Estimated by a model fitted to DFT

According to ML-predicted r²SCAN+rVV10, Zn(0001) on TiSi2(111) (C54 structure) (remark: this method has passed no lab check, and failed one on pairs that react) has an ideal work of separation of 1.41 J m-2. According to ML-predicted r²SCAN+rVV10, TaTe2 (20-1) on top of HfS2 (0001) (remark: this method failed a lab check: work of separation) has an ideal work of separation of 0.33 J m-2. According to ML-predicted r²SCAN+rVV10, NaInSe2 (10-14) on top of SrSnO3 (010) has an ideal work of separation of 1.3 J m-2. According to ML-predicted r²SCAN+rVV10, I-42d ZnSnP2(110) on F-43m ZnSe(110) has an ideal work of separation of 1.44 J m-2. At the ML-predicted r²SCAN+rVV10 level, MgAu (100) on top of NaCl (100) (remark: this method failed a lab check: work of separation) shows an ideal work of separation of 0.34 J m-2. According to ML-predicted r²SCAN+rVV10, Al(001) on N-ended TaN(0001) (tungsten carbide structure) (remark: this method has passed no lab check, and failed one on pairs that react) has an ideal work of separation of 4.77 J m-2. According to ML-predicted r²SCAN+rVV10, CuAlTe2 (001) on top of RbMnF3 (100) has an ideal work of separation of 0.46 J m-2. At the ML-predicted r²SCAN+rVV10 level, TaNi3 (001) on top of YTaO4 (001) (remark: this method failed a lab check: work of separation) shows an ideal work of separation of 1.36 J m-2.